Machine-learning estimates, not calculations

When Pd(111) on Y-ended YB2(11−21) (aluminium diboride structure) is calculated with ML-estimated r2SCAN+rVV10 (remark: this method has passed no lab check, and failed one on pairs that react), the work of separation is 3.3 J/m².
When fcc Rh(110) on a hexagonal Pm(0001) substrate is calculated with ML-estimated r2SCAN+rVV10, the work of separation is 4.46 J/m².
When hexagonal SrPd₅(0001) on a fcc Al(100) substrate is calculated with ML-estimated r2SCAN+rVV10, the work of separation is 4.69 J/m².
We ran ML-estimated r2SCAN+rVV10 on tetragonal FePt(001) on a tetragonal AgTcO₄(001) substrate (remark: this method failed a lab check: work of separation) and found that its work of separation is 2.22 J/m².
We ran ML-estimated r2SCAN+rVV10 on cubic GaAs(100) on an orthorhombic BaMgF₄(010) substrate and found that its work of separation is 0.39 J/m².
We ran ML-estimated r2SCAN+rVV10 on tetragonal TaTe₄(110) on a B2 TbMg(110) substrate and found that its work of separation is 1.73 J/m².
When orthorhombic InGaN₂(100) [wurtzite (11-20)] on an orthorhombic AlGaN₂(010) [wurtzite (10-10)] substrate is calculated with ML-estimated r2SCAN+rVV10, the work of separation is 1.55 J/m².
We ran ML-estimated r2SCAN+rVV10 on cubic SrTl(110) on a cubic GaP(110) substrate (remark: this method failed a lab check: work of separation) and found that its work of separation is 1.4 J/m².
When tetragonal TiAl₃(112) on an orthorhombic Ir₂Si(001) substrate is calculated with ML-estimated r2SCAN+rVV10, the work of separation is 4.31 J/m².
We ran ML-estimated r2SCAN+rVV10 on orthorhombic Hf₃AlN(010) on a tetragonal Ni₃P(101) substrate and found that its work of separation is 4.71 J/m².
We ran ML-estimated r2SCAN+rVV10 on cubic TiC(100) on an α-Ga(111) substrate and found that its work of separation is 1.73 J/m².
When P-6m2 LiPd(10-11) on P4/mbm Ta3B2(110) is calculated with ML-estimated r2SCAN+rVV10, the work of separation is 3.38 J/m².
We ran ML-estimated r2SCAN+rVV10 on Pm-3m LiTl(110) on Pmc21 ScAlN2(010) [wurtzite (10-10)] (remark: this method failed a lab check: work of separation) and found that its work of separation is 1.9 J/m².
We ran ML-estimated r2SCAN+rVV10 on orthorhombic GeS(100) on a cubic InAs(110) substrate and found that its work of separation is 0.34 J/m².
When hexagonal InN(112̄0) on an orthorhombic CuSbS₂(001) substrate is calculated with ML-estimated r2SCAN+rVV10, the work of separation is 1.24 J/m².
We ran ML-estimated r2SCAN+rVV10 on P42/mnm TaO2(101) on Pm-3m ThTe(111) and found that its work of separation is 2.42 J/m².